compound	space group	method	remark	result
largely disordered AlAu on amorphous HfSiO4	-	ML-r2SCAN meta-GGA	a learned potential made the glass; this method failed a lab check	eWF 4.13 eV
AlTa/a-Al2O3 stack, interfacial oxygen 4.5 nm⁻²	-	ML-r2SCAN meta-GGA	a learned potential made the glass; this method failed a lab check	eWF 3.93 eV
intermetallic MgIn2	P4/nmm, No. 129	ML-r2SCAN+rVV10	-	predicted energy band gap 0.00 eV
a-SiO2/(Ta,Pm)Ox/a-HfO2 (Ta:Pm = 75:25 in the interlayer)	-	ML-r2SCAN meta-GGA	a learned potential made the glass; this method failed a lab check; the HfO2 is largely crystalline	change in threshold voltage -0.214 V
LiGd6Sc10TlSeO29	P-1, No. 2	ML-r2SCAN meta-GGA	-	predicted energy band gap 2.88 eV
amorphous Si83Zr17 oxynitride with 28% N	-	ML-r2SCAN+rVV10	a learned potential made the glass	ΔEf -2.45 eV per atom
intermetallic TiV2Ga	P4_2/mmc, No. 131	ML-r2SCAN meta-GGA	-	predicted energy band gap 0.00 eV
TcTi/a-Al2O3 stack	-	ML-r2SCAN meta-GGA	a learned potential made the glass	unrelaxed work of separation 3.04 J m-2
La14Zr12O45 (lanthanum zirconium oxide)	P-1, No. 2	ML-r2SCANh	-	formation energy from the elements -3.81 eV per atom
GaSb(110) with a FeB4 overlayer	-	ML-r2SCAN meta-GGA	-	interfacial energy per unit area (γ_int) 1.50 J m-2
Pd(110)/monolayer SnS	-	ML-r2SCAN+rVV10 with HSE06 band edges	this method failed a lab check	electron injection barrier 0.95 eV
K4BaSrPuReO12	P1, No. 1	ML-r2SCAN meta-GGA	-	isotopically pure average lattice thermal conductivity at 300 K (r2SCAN, BTE) 0.97 W/(m K)